Rough figures, taken from calculations and perturbed at random

Crystal	Space group	System	Method	Remark	Result
ZrO2	-	interstitial Cl atom, q = -1, monoclinic	approximate r2SCAN	The r2SCAN search in 240 sites also met a path whose top is at only about 1.1 eV	hopping barrier for long-range diffusion (within the (1 0 0) plane) 2.25 eV
SiC	P63mc	substitutional Bi on the Si sublattice diffusing with a Si vacancy in charge state -2, 4H, unpaired electrons: 1	approximate r2SCAN	-	rate-limiting migration barrier (within the (0 0 1) plane) 3.32 eV
m-HfO2	-	F_i interstitial beside Si substituting for Hf	approximate HSE06	the host may rearrange around Si_Hf–F_i(0); Si_Hf–F_i can rearrange into a lower defect	transition level above valence band (0/-1) 1.1 eV